Estimates, from a fitted model

# ML-estimated band-gap energy [eV]; ML-estimated mean atomic volume [Å^3]
CsTl0.756Dy0.084Cl3 2.45 33.0
K2PtBr5.7Cl0.3 1.78 30.5
SmAgZn0.95Cd0.05P2 0.85 19.90
Zn1.9Co0.1TeMoO7 3.74 14.15
Y2Tl0.18Se0.12O2.92 4.56 15.12
LaCl0.01F2.99 8.52 13.81
Ga1.02In0.98Se3 2.13 26.4
SnEuCdSe4 1.93 28.6
Ge0.6Sn0.4S2 3.06 25.1
RbZnSnO3F 4.04 15.01
Sr2NiLi2(SeO)2 1.68 17.27
Rb1.94K0.06Te3 (space group Pnma) 0.94 41.5
LaBaAgSeS2 2.44 26.3
Mn0.98Zn0.02Se 3.19 24.1
Gd0.16Dy3.84Te3S4 1.32 26.7
BaCa0.97Sr0.03SeO 3.50 24.5